C$_{10}$H$_{14}$B$_{2}$CdCl$_{4}$Br$_{2}$O$_{4}$ (P$\bar{1}$, #2), $\mathrm{V_{H}}$ center / ML-DD-RSH-CAM (remark: further charges may be stable) / E(0/+) - E$_{VBM}$ 3.34 eV
Sr$_{6}$TiO$_{8}$ (Fm$\bar{3}$m, #225), $\mathrm{Dy_{Sr}}$ center / ML-HSE06 (remark: further charges may be stable; 4f levels left out) / E(0/+) - E$_{VBM}$ 3.83 eV
Ba$_{5}$Ag$_{2}$F$_{12}$ (C2/m, #12), $\mathrm{V_{F}}$ center / ML-DD-RSH-CAM (remark: further charges may be stable) / E(0/+) - E$_{VBM}$ 5.61 eV
Zn$_{4}$SeTe$_{3}$ (R3m, #160), $\mathrm{Al_{Zn}}$ center / ML-r2SCAN+rVV10 with HSE06 band edges (remark: further charges may be stable) / E(0/+) - E$_{VBM}$ 1.81 eV